Li(110) deposited on LiAlO$_2$(100) (γ-LiAlO2 structure) | ML-r²SCAN+rVV10 | interfacial distance: 2.14 angstrom
Cu$_3$Au(111) deposited on BaF$_2$(111) (fluorite structure) | ML-r²SCAN+rVV10 | interfacial distance: 2.36 angstrom
Re(0001) deposited on LaGaO$_3$(120) (orthorhombic perovskite structure) | ML-r²SCAN+rVV10 | interfacial distance: 1.51 angstrom
Nb(110) deposited on Y$_2$Si$_2$O$_7$(110) (thortveitite structure) | ML-r²SCAN+rVV10 | interfacial distance: 2.01 angstrom